Learned estimates of DFT results for materials that may not exist:

When the AlGaN2(10-10)/Lu3Si5 interface is calculated with ML-r2SCAN with HSE06 band edges (remark: this method failed a lab check), the barrier height Φ_Bn is 1.54 eV.